Predictions of a model fitted to DFT for known or invented materials (not first-principles results):

compound  symmetry  case  method  remark  result
ErHfN2  Fd-3m  neutral Vac_{N}, nitrogen-rich environment  ML-r2SCAN  -  formation energy 4.48 eV
MgZn2Te3  Cmc21  -  ML-r²SCAN and r²SCAN+rVV10  -  electronic permittivity 6.63
Li2Ni3Br8  R-3m  (20-25) facet  ML-r²SCAN+U  -  ionization potential 6.65 eV
Sr2Mg4BeGa2S10  C2/m  P_{S}  an ML model of the study of a defect (r²SCAN+rVV10, against HSE06's band edges, with one trapped carrier's self-interaction removed)  further charges may be stable  defect's formation energy in mid-gap, under the growth that favours it 1.34 eV
(In2O3)0.389(WO3)0.611 glass  -  -  ML-r²SCAN+rVV10  a learned potential made the glass  density 6.62 g/cm³
HfTi3Al12V4C4  Cmm2  -  ML-r2SCAN  -  bulk modulus 144 GPa
(In2O3)0.538(SnO2)0.338(GeO2)0.123 glass  -  -  ML-r²SCAN+rVV10  a learned potential made the glass  density 6.65 g/cm³
CaBr2(010) covered by La2SiO5(010), lattice match 2  -  -  ML-r²SCAN+rVV10 with HSE06 band edges  -  valence offset (film less substrate) -0.31 eV
Ba6Zr4Np2Nb2O23  Pc  temperature: 300  ML-r²SCAN+rVV10  -  mean lattice thermal conductivity with one isotope of each element at 300 K by the Boltzmann equation in r2SCAN 2.61 W/(m K)
Mg3La on GaN(0001)  -  -  ML-r²SCAN with HSE06 band edges  this method failed a lab check  electron barrier 0.52 eV
potassium hexachlorotitanate  Fm-3m  (331) facet  ML-r²SCAN+rVV10  -  surface energy 0.21 J/m2
HfPtW  Pnma  (101) facet  ML-PBEsol  -  surface energy 2.53 J/m2